These calculated values have been blurred a little, so none is exact.

With the approximate HSE functional, the solute energy within In0.5Al0.5P referenced to that within In0.5Ga0.5P for interfacial P-site Sb in the In0.5Al0.5P/In0.5Ga0.5P(001) heterostructure (1.55 x 10^14 cm^-2) works out to about 0.14 eV.
The approximate r²SCAN number for the energy of transfer from bulk Si0.75Ge0.25 to bulk silicon of As in place of Ge or Si at the interface of Si on Si0.75Ge0.25(001) (1.66×10¹⁴ per cm²) (remark: the alloy is an ordered stand-in) is -0.02 eV.
Here the solute energy within In0.5Ga0.5P referenced to that within GaAs for Mg substituting for Ga or In at the In0.5Ga0.5P/GaAs(001) interface (1.56 x 10^14 cm^-2) is given by approximate HSE as 0.00 eV.
Note on Cl as an interstitial at the interface of Al0.25Ga0.75N on GaN(0001) (2.85×10¹⁴ per cm²) (remark: a nearly equal site gives another shift): solute energy within Al0.25Ga0.75N referenced to that within GaN with approximate HSE is about -0.14 eV.
The short answer is that the approximate r²SCAN energy to move the dopant from the silicon interior to the Si0.5Ge0.5 interior for B_Ge or B_Si at the Si0.5Ge0.5/Si(111) interface (1.95 x 10^14 cm^-2) (remark: the alloy is an ordered stand-in) is -0.3 eV.
Approximate r²SCAN energy to move the dopant from the silicon interior to the Si0.5Ge0.5 interior for S in place of Ge or Si at the interface of Si0.5Ge0.5 on Si(111) (1.95×10¹⁴ per cm²) (remark: the alloy is an ordered stand-in): about -0.04 eV.
Approximate HSE | Li as an interstitial at the interface of Ge on Si(001) (1.69×10¹⁴ per cm²) | partitioning energy (bulk Ge minus bulk Si) | 0.1 eV
Approximate r²SCAN predicts the energy to move the dopant from the silicon interior to the Si0.75Ge0.25 interior for Sb in place of Ge or Si at the interface of Si0.75Ge0.25 on Si(110) (1.19×10¹⁴ per cm²) (remark: the alloy is an ordered stand-in) to be about 0.0 eV.
The approximate r²SCAN energy of transfer from bulk Si0.75Ge0.25 to bulk silicon for Tl_Ge or Tl_Si at the interface between Si and the Si0.75Ge0.25(001) substrate (1.66 x 10^14 cm^-2) (remark: the alloy is an ordered stand-in) is 0.05 eV.
The approximate HSE number for the partitioning energy (bulk Ge minus bulk Si) of the Ge/Si(111) heterojunction with Cu incorporated interstitially at the interface (1.95 x 10^14 cm^-2) (remark: another sort of site lies lower) is about 0.50 eV.
